Provenance: each value below was estimated by a machine-learned model emulating the named method, and none was calculated or measured. Some random noise has been added.

ML-estimated r2SCAN puts the interfacial segregation energy for an extra Ta atom between lattice sites at an interface site in the Mn5Ge3/SiGe(110) stack (remark: an idealized interface) at -2.5 eV.
ML-estimated r2SCAN | the Nb_i defect at the interface that Si(111) forms with ZrGe (remark: an idealized interface) | interfacial segregation energy | -1.7 eV
ML-estimated r2SCAN | an extra Fe atom between lattice sites at the Si(110) face beneath a layer of V (bcc) (remark: an idealized interface) | segregation energy (negative when the best interface site is more stable than a site inside the semiconductor) | -2.8 eV
According to ML-estimated r2SCAN, the minimum segregation energy (interface minus semiconductor interior, at the most favourable site) for an interface between Rh2Si (Co2Si type) and Si(111) containing one Ta atom in an interstitial position (remark: an idealized interface) equals about -2.9 eV.
